Approximate values from a learned model for possibly hypothetical materials (not first-principles results).

Co₈Mg₉Ni₄SnZn₂ in I4/mmm / ML-r2SCAN / modulus of elasticity in shear 53 GPa
Au₅SnZn₄ in P4/mmm / ML-r2SCAN / modulus of elasticity in shear 16.4 GPa
Pd₅Sc₃ in Cmcm / ML-r2SCAN / modulus of elasticity in shear 31.6 GPa
C₁₅Ta₅Ti₈ in P-1 / ML-r2SCAN / modulus of elasticity in shear 203 GPa
Mo₇N₈Si₈Ta in P-6 / ML-r2SCAN / modulus of elasticity in shear 162 GPa
Ga₂Hg₃Se₆ in C2 / ML-r2SCAN+rVV10 / modulus of elasticity in shear 17.0 GPa
GaGeRhRu in Pmmm / ML-r2SCAN / modulus of elasticity in shear 74 GPa
TiNb12Cr2Fe2Mo2 in P-1 / ML-r2SCAN / modulus of elasticity in shear 60 GPa